1. amorphous Se0.13S0.87: ML-r2SCAN+D3 (remark: a learned potential made the glass) predicted gap without tail states 2.42 eV
2. CrF2S6 [C2/m]: ML-r2SCAN+rVV10 shear modulus G 11.3 GPa
3. Ca5P6Si2 [C2/m], substitutional O impurity at the P site (OP): ML-r2SCAN with HSE06 band edges (remark: further charges may be stable) (+/0) charge transition level above the VBM 1.36 eV
4. Ba3MgNb2O9 [P-3m1], interstitial H: ML-DFT-HSE06 (remark: further charges may be stable) (+/0) charge transition level above the VBM 3.93 eV
5. C7H5Cl5OCu [P-1]: ML-r2SCAN+rVV10 electron effective mass 19.7 m0
6. amorphous SiO2/HfO2 with an oxide layer of 75% W and 25% U: ML-DFT-r2SCAN (remark: a learned potential made the glass; this method failed a lab check; the HfO2 is largely crystalline) ΔVt -0.231 V
7. amorphous Ge0.37Si0.05Te0.38Se0.2: ML-r2SCAN+rVV10 (remark: a learned potential made the glass) per-atom formation energy -0.03 eV per atom
8. TiGa3HO5 [C2/m], temperature: 300: ML-DFT-r2SCAN mean κ_lat at 300 K with no phonon–isotope scattering (r2SCAN phonon BTE) 11.4 W/m-K
9. Pd3InN [Pm-3m]: ML-DFT-r2SCAN incompressibility 180 GPa
10. monoclinic Nb2Se (100) contact to rhombohedral RbLaO2 (0001): ML-r2SCAN+rVV10 with HSE06 band edges (remark: this method failed a lab check) n-type SBH 4.13 eV
11. H13NO8Si7 [Cm]: ML-r2SCAN+rVV10 formation energy per atom -1.29 eV per atom
12. Pd (001) on corundum-type Al2O3 (0001): ML-r2SCAN+rVV10 with HSE06 band edges n-type SBH 5.66 eV
13. Al2Hf6Ru(30-32) [P-62m]: ML-DFT-r2SCAN E_vac − E_F 3.85 eV
14. C3LuTi2(0 0 1) [Immm]: ML-DFT-r2SCAN E_vac − E_F 4.06 eV
15. amorphous SiAlNbCaOxNy (Si:Al:Nb:Ca = 58:29:7:6, O:N = 52:48): ML-r2SCAN with HSE06's shift (remark: a learned potential made the glass; this method failed a lab check) predicted optical band gap (Tauc) 3.85 eV
16. Ti3Cu4/SiGe (110): ML-DFT-r2SCAN interfacial energy σ -0.24 J/m^2